# Properties predicted by machine learning for known or invented materials (not calculations)

We ran ML-HSE06 on Pb$_4$SeI$_6$ (F$\bar{4}$3m) and found that its ε$_∞$ is 6.46.

When MgCuNi$_3$Pd$_3$O$_8$ (P1) is calculated with ML-HSE06, on the structure from r²SCAN+U, the ε$_∞$ is 6.65.